Estimates for ideal, clean interfaces

## Fm-3m TiN(100) on Pbam Ti9Se2(010)
ML-r2SCAN+rVV10 results
work of separation: 2.1 J/m2

## BaSO4(100) covered by Fe(110)
ML-r2SCAN+rVV10 results
remark: this method failed a lab check: a work of adhesion's change between two substrates
work of separation: 0.7 J/m2

## SrSn2As2(0001)/WC(10-11)
ML-r2SCAN+rVV10 results
work of separation: 1.9 J/m2

## Lu2WO6(101)/MgSiN2(010)
ML-r2SCAN+rVV10 results
work of separation: 2.1 J/m2

## Ca3PN(100)/InAs(110)
ML-r2SCAN+rVV10 results
work of separation: 1.1 J/m2

## Pd(110)/V3Sn(110)
ML-r2SCAN+rVV10 results
work of separation: 5.9 J/m2

## Amm2 KNbO3(010) on Pnma SrHfO3(001)
ML-r2SCAN+rVV10 results
work of separation: 2.9 J/m2

## R-3m HgIn(10-14) on Pm-3m ThTe(110)
ML-r2SCAN+rVV10 results
work of separation: 1.4 J/m2

## Ti3InN(111)/Cs(110)
ML-r2SCAN+rVV10 results
work of separation: 0.9 J/m2

## Fd-3m LaPt2(110) on P63mc ZnO(11-20)
ML-r2SCAN+rVV10 results
remark: this method failed a lab check: work of separation
work of separation: 2.1 J/m2

## Sc3InN(100)/K2PtS2(001)
ML-r2SCAN+rVV10 results
remark: this method failed a lab check: work of separation
work of separation: 0.3 J/m2

## Ag(100)/LuTaO4(010)
ML-r2SCAN+rVV10 results
remark: this method failed a lab check: work of separation
work of separation: 0.6 J/m2